Surrogate-model predictions

At the ML-predicted r2SCAN+rVV10 level, Fm-3m Co2MnAl(100) on I41/a BaWO4(001) (remark: this method failed a lab check: work of separation) shows an ideal work of separation (W_sep) of 1.27 J m-2.
At the ML-predicted r2SCAN+rVV10 level, LaScO3(100) with a CoAl(110) overlayer (remark: this method failed a lab check: a work of adhesion's change between two substrates) shows a separation work of 1.45 J m-2.
At the ML-predicted r2SCAN+rVV10 level, P63/mmc Tc(0001) on I-42m Cu2ZnGeSe4(101) (remark: this method failed a lab check: work of separation) shows an ideal work of separation (W_sep) of 2.58 J m-2.
According to ML-predicted r2SCAN+rVV10, AlInN2(010) (Pmc21) [wurtzite (10-10)] covered by TbHg(100) (Pm-3m) (remark: this method failed a lab check: work of separation) has an ideal work of separation (W_sep) of 2.77 J m-2.